Output of a DFT surrogate for real and hypothetical materials (not calculations).

With ML-r²SCAN+U shifted to the HSE06 gap, we obtain for RbCrSe2O8 (P2_1/m) a Δn(589 nm) of 0.029.
With ML-r²SCAN+rVV10, we obtain for ZnBr2 (P42/nmc) a predicted band-gap energy (incl. SOC) of 3.30 eV.
Calculations on nickel hexafluoroantimonate (C2) with ML-r²SCAN+rVV10 shifted to the HSE06 gap yield a photovoltaic efficiency limit of a 0.5 μm film from direct optical transitions of 0.0 %.
With ML-r²SCAN+U, we obtain for Sr4LaAl3Fe3BiO18 (P21/c) a volume magnetization μ0M of 0.357 T.